Surrogate-model predictions

P63/mmc Co(10-10) on Cmc21 WP2(021)
functional: ML-estimated r2SCAN+rVV10
work of separation W_sep: 3.12 J/m²

K(110)–Mo-ended SrMoO₃(001) interface
functional: ML-estimated r2SCAN+rVV10
remark: this method has passed no lab check, and failed one on pairs that react
work of separation W_sep: 0.79 J/m²

LaPt₂(100)/CaZrO₃(010) interface
functional: ML-estimated r2SCAN+rVV10
remark: this method failed a lab check: work of separation
work of separation W_sep: 2.22 J/m²

ZrRu(110)/RuAl(100) interface
functional: ML-estimated r2SCAN+rVV10
work of separation W_sep: 4.92 J/m²

Cu₃Au(111)–B-ended NbB₂(0001) interface
functional: ML-estimated r2SCAN+rVV10
remark: this method has passed no lab check, and failed one on pairs that react
work of separation W_sep: 3.07 J/m²

MoSi₂(101)/Tc(101̄0) interface
functional: ML-estimated r2SCAN+rVV10
work of separation W_sep: 4.75 J/m²

CoAl₂O₄(100)/t-ZrO₂(001) interface
functional: ML-estimated r2SCAN+rVV10
work of separation W_sep: 2.33 J/m²

Pm-3m Sc3InN(100) on R-3m Al4C3(0001)
functional: ML-estimated r2SCAN+rVV10
remark: this method failed a lab check: work of separation
work of separation W_sep: 1.51 J/m²

Pd(001)–Al-ended Ti₃AlC₂(0001) interface
functional: ML-estimated r2SCAN+rVV10
remark: this method has passed no lab check, and failed one on pairs that react
work of separation W_sep: 5.06 J/m²

SrSn(010)/tetragonal MoO₂(100) interface
functional: ML-estimated r2SCAN+rVV10
work of separation W_sep: 1.58 J/m²

Im-3m Li(110) on Fm-3m NdSe(100)
functional: ML-estimated r2SCAN+rVV10
work of separation W_sep: 0.88 J/m²

R-3m NaErS2(10-14) on R-3c LaAlO3(01-12)
functional: ML-estimated r2SCAN+rVV10
work of separation W_sep: 0.97 J/m²